Estimates from a network trained on simulations for materials that may not exist:

ML-r2SCAN+D3 predicts that amorphous Ge3Te2 (remark: a learned potential made the glass) has a formation energy of 0.07 eV/atom.

ML-r2SCAN with HSE06 band edges gives N on O's site in MgZnO2 (R-3m) (remark: further charges may be stable) a transition level above valence band (0/-1) of 1.86 eV.

ML-r2SCAN+rVV10 predicts that the (10-1) facet of Cr2 S1 Se2 (C2/c, No. 15) has a surface energy of 0.78 J/m2.

ML-r2SCAN with hybrid band edges gives amorphous Ge0.6Hf0.4O2 on GaN (remark: a learned potential made the glass; this method failed a lab check) an electron barrier of 1.47 eV.

ML-r²SCAN gives the interface between Hf3Bi and a-SiO2 (remark: a learned potential made the glass) a unrelaxed work of separation of 0.84 J/m².

ML-r2SCAN with HSE06's shift gives amorphous In23Sn10Se67 (remark: a learned potential made the glass; this method failed a lab check) a predicted Tauc gap of 1.13 eV.

ML-r2SCAN+rVV10 predicts that Nb1 Ni1 S2 (P4/mmm, No. 123) has a plasma frequency of 3.63 eV.

ML-r²SCAN gives Ca1 Ni1 Ru1 Sn1 (F-43m, No. 216) a plasma frequency of 3.48 eV.